ML estimates for known or invented materials (not first-principles results):

When Ag3RuCl6 (#146) is calculated with ML-r²SCAN+rVV10, the formation energy is -0.7 eV/atom.